Machine-learning estimates, not calculations

In2O3 (space group Ia-3), Te migration by the interstitial mechanism, bixbyite, charge +2 | surrogate r2SCAN | migration barrier 1.29 eV
Ge, +1 state of Mn_int, diamond-cubic | surrogate r2SCAN | migration enthalpy 0.35 eV
β-Si3N4, Ta_int in charge state +3 | surrogate r2SCAN | migration energy 0.95 eV
Ga2O3 (space group C2/m), W interstitial with charge +4, β-phase | ML-r2SCAN | kinetic barrier to long-range diffusion 1.46 eV
θ-Al2O3, Fe interstitial, q = +2 | surrogate HSE06 | long-range migration barrier 0.56 eV
wurtzite BeO, F_O bound to a nearest-neighbour O vacancy with charge -1 | ML-estimated HSE06 | rate-limiting migration barrier 5.27 eV
SiC, O on the Si site paired with a Si vacancy carrying total charge 0, 3C | ML-r2SCAN | diffusion barrier 6.73 eV
ZrO2 (space group P42/nmc), migration of interstitial arsenic, tetragonal, charge +1 | ML-HSE06 | energy barrier for diffusion (excluding formation) 1.55 eV
HfO2, P_O–V_O complex with charge -1, monoclinic | ML-estimated r2SCAN | diffusion barrier 3.22 eV
quartz-type GeO2, interstitially diffusing B [+1] | ML-predicted HSE06 | migration energy 1.79 eV
Si2N2O (space group Cmc21), diffusing Ar interstitials, q = -2, orthorhombic | ML-predicted HSE06 | energy barrier for diffusion (excluding formation) 1.23 eV
ZnTe (space group F-43m), Co in interstitial configuration with charge -1, zinc-blende | surrogate HSE06 | rate-limiting migration barrier 0.59 eV
BAs (space group F-43m), Si_i^-2, zinc-blende | ML-estimated HSE06 | migration barrier 1.52 eV
rhombohedral YOF, +3 state of Mn interstitial | ML-estimated r2SCAN | migration barrier 1.95 eV
α-quartz SiO2, P interstitial in the +3 charge state | ML-estimated r2SCAN | migration barrier 1.16 eV
zinc-blende CdTe, Zr interstitial [+4] | estimated HSE06 | migration barrier 1.55 eV
bulk 2H-WSe2, interstitial B, q = +3 | surrogate r2SCAN | diffusion barrier 1.06 eV
garnet Y3Al5O12, interstitial Fe atom carrying total charge 0 | ML-predicted HSE06 | long-range migration barrier 0.47 eV
tetragonal SrTiO3, -1 state of As atom at an interstitial site | ML-r2SCAN | migration barrier 1.04 eV
wurtzite GaN, Te_N + V_N complex in charge state +2 | surrogate HSE06 | migration energy 4.45 eV
rutile SnO2, interstitial Sb, q = -1 | ML-HSE06 | diffusion barrier 0.84 eV
wurtzite ZnO, vacancy-mediated P_Zn (V_Zn partner) with charge +1 | surrogate r2SCAN | energy barrier for diffusion (excluding formation) 2.95 eV
YF3, diffusing Ta interstitials in the +5 charge state, orthorhombic | ML-predicted HSE06 | kinetic barrier to long-range diffusion 2.6 eV
CaF2 (space group Fm-3m), vacancy-assisted Mo on Ca sites (with V_Ca) [-2], fluorite-type | ML-predicted r2SCAN | migration barrier 2.3 eV
Au (space group Fm-3m), vacancy-mediated sodium diffusion, fcc, on Au's site, paired with a vacancy of Au | estimated r2SCAN | long-range migration barrier 1.18 eV
LaAlO3 (space group R-3c), interstitial In atoms with charge +1, rhombohedral | ML-HSE06 | migration enthalpy 1.05 eV
NiSi, Si-site Sn with an adjacent Si vacancy, orthorhombic | estimated r2SCAN | long-range migration barrier 1.87 eV
GaAs, Li_Ga bound to a nearest-neighbour Ga vacancy with charge -5, zinc-blende | ML-r2SCAN | migration energy 1.79 eV
TiO2 (space group P42/mnm), I_i, q = +3, rutile | estimated r2SCAN | hopping barrier for long-range diffusion 1.36 eV
LiTaO3 (space group R3c), Co migration by the interstitial mechanism, rhombohedral, charge +1 | ML-estimated r2SCAN | rate-limiting migration barrier 1.18 eV
cubic BN, interstitial Bi atom, q = +3 | estimated r2SCAN | diffusion barrier 3.29 eV
La2O3 (space group P-3m1), Cl on interstitial sites in charge state +1, hexagonal | ML-estimated HSE06 | migration barrier 1.31 eV